Surrogate-model predictions

According to ML-predicted r2SCAN+rVV10, Ni3Se2(10-11) [R32] covered by TmIn3(100) [Pm-3m] has a work of separation per unit area of 1.72 J/m².